Estimates from a network trained on simulations for materials that may not exist (not calculations):

[ML-r2SCAN] HfNb2Mo (F-43m): plasma frequency = 7.28 eV
[ML-r2SCAN] orthorhombic Ta5W (Cmmm): plasma frequency = 7.13 eV
[ML-r2SCAN] tetragonal La5NiIr3Pd3 (I-42m): plasma frequency = 2.26 eV
[ML-r2SCAN, from the Fermi surface] tetragonal Pr3Re2Si3Os4C3 (I4/mmm): mean intraband plasma frequency = 2.94 eV